Machine-learning estimates, not calculations

[ML-predicted HSE06] monoclinic HfO2, 1NN complex of a single S atom replacing O with a single Mn atom replacing Hf: reaction energy gain for Mn_Hf(+1) + S_O(+4) → Mn_Hf–S_O(+5) = 2.02 eV